Estimates for ideal, clean interfaces

surrogate r²SCAN+rVV10 run on I41/amd WB(112) on F-43m CuI(100) (remark: this method failed a lab check: work of separation) finished: work of separation W_sep = 1.18 J/m2
surrogate r²SCAN+rVV10 run on C40 TaGe2(0001)/trigonal CaI2(0001) stack (remark: this method failed a lab check: work of separation) finished: work of separation W_sep = 0.31 J/m2